Properties predicted by machine learning for real and hypothetical materials (not simulated directly)

With ML-r2SCAN+rVV10, we obtain for orthorhombic Nb2C(100) on a hexagonal Co(10-10) substrate (remark: this method failed a lab check) a work of separation (WoS) of 4.19 J m-2.